Machine-learning estimates for real and hypothetical materials:

Within ML-hybrid DFT (HSE06), europium incorporated on the strontium sublattice in Sr2ZnO3 in No. 62 (remark: further charges may be stable) is found to have a transition level above valence band (+1/0) of 2.61 eV. Dy on Sn's site in TiSn3O8 in Immm was studied in ML-hybrid DFT (HSE06) (remark: further charges may be stable; 4f levels left out), where its transition level above valence band (+1/0) equals 0.11 eV. Antimony incorporated on the selenium sublattice in Na2Se (sodium selenide) in No. 225 was studied in ML-r2SCAN+rVV10 with HSE06 band edges (remark: further charges may be stable), where its transition level above valence band (+1/0) equals 0.66 eV. Strontium incorporated on the silver sublattice in BaAg2MgV2O8 in No. 147 was studied in ML-r2SCAN with HSE06 band edges (remark: further charges may be stable), where its transition level above valence band (+1/0) equals 3.43 eV. Within ML-DD-RSH-CAM, aluminum incorporated on the silicon sublattice in CaGeSiO5 in No. 15 (remark: further charges may be stable) is found to have a transition level above valence band (+1/0) of 1.41 eV. Within ML-r2SCAN with HSE06 band edges, interstitial Mg in PbMgCdF6 in P-31c (remark: further charges may be stable) is found to have a transition level above valence band (+1/0) of 4.28 eV. Praseodymium incorporated on the zinc sublattice in Mg3Zn9Cr2S15 in No. 129 was studied in ML-hybrid DFT (HSE06) (remark: further charges may be stable; 4f levels left out), where its transition level above valence band (+1/0) equals 1.65 eV. A native zirconium interstitial in ordered Ti0.75Zr0.25S2 in No. 1 was studied in ML-hybrid DFT (HSE06) (remark: further charges may be stable), where its transition level above valence band (+1/0) equals 1.04 eV. Within ML-r2SCAN with HSE06 band edges, fluorine incorporated on the oxygen sublattice in SnO2 (stannic oxide) in No. 136 (remark: further charges may be stable) is found to have a transition level above valence band (+1/0) of 2.80 eV. Within ML-r2SCAN with HSE06 band edges, selenium incorporated on the germanium sublattice in SrGeV2O8 in No. 12 (remark: further charges may be stable) is found to have a transition level above valence band (+1/0) of 2.24 eV. Interstitial Cu in In2SbP in P-4m2 was studied in ML-hybrid DFT (HSE06) (remark: further charges may be stable), where its transition level above valence band (+1/0) equals 0.44 eV. A nitrogen-on-iron antisite in C12H8FeN10 in No. 12 was studied in ML-DD-RSH-CAM (remark: further charges may be stable), where its transition level above valence band (+1/0) equals 1.62 eV. Aluminum incorporated on the zinc sublattice in ordered Hg0.25Cd0.25Zn0.5Te in No. 121 was studied in ML-r2SCAN+rVV10 with HSE06 band edges (remark: further charges may be stable), where its transition level above valence band (+1/0) equals 1.43 eV. Within ML-hybrid DFT (HSE06), an oxygen vacancy defect in CdCa5O6 in No. 12 (remark: further charges may be stable) is found to have a transition level above valence band (+1/0) of 3.01 eV. Within ML-r2SCAN with HSE06 band edges, magnesium incorporated on the aluminum sublattice in ordered KGa0.5Al0.5O2 in No. 164 (remark: further charges may be stable) is found to have a transition level above valence band (+1/0) of 0.70 eV. Within ML-r2SCAN with HSE06 band edges, lanthanum incorporated on the strontium sublattice in monoclinic double perovskite Sr2InNbO6 (remark: further charges may be stable) is found to have a transition level above valence band (+1/0) of 4.46 eV. Phosphorus incorporated on the sulfur sublattice in As2S3 (arsenic(III) sulfide) in No. 2 was studied in ML-hybrid DFT (HSE06) (remark: further charges may be stable), where its transition level above valence band (+1/0) equals 0.78 eV. Within ML-r2SCAN with HSE06 band edges, V on Mg's site in Mg2Ge3O8 in C2/m (remark: further charges may be stable) is found to have a transition level above valence band (+1/0) of 3.85 eV. C on N's site in ZnAlGeN3 in I-42d was studied in ML-r2SCAN with HSE06 band edges (remark: further charges may be stable), where its transition level above valence band (+1/0) equals 0.38 eV. Interstitial Li in Gd6CrSi2S14 in P1 was studied in ML-r2SCAN+rVV10 with HSE06 band edges (remark: further charges may be stable), where its transition level above valence band (+1/0) equals 1.86 eV. Within ML-r2SCAN with HSE06 band edges, titanium incorporated on the aluminum sublattice in ordered Ga0.75Al0.25P in No. 121 (remark: further charges may be stable) is found to have a transition level above valence band (+1/0) of 0.98 eV. Within ML-hybrid DFT (HSE06), erbium incorporated on the lutetium sublattice in LuNbO4 (lutetium niobate) in No. 13 (remark: further charges may be stable; 4f levels left out) is found to have a transition level above valence band (+1/0) of 0.57 eV. Within ML-r2SCAN with HSE06 band edges, a strontium vacancy defect in SrZn4S5 in No. 156 (remark: further charges may be stable) is found to have a transition level above valence band (+1/0) of 0.39 eV. Within ML-DD-RSH-CAM, phosphorus incorporated on the nitrogen sublattice in Ba2NF in No. 227 (remark: further charges may be stable) is found to have a transition level above valence band (+1/0) of 1.13 eV.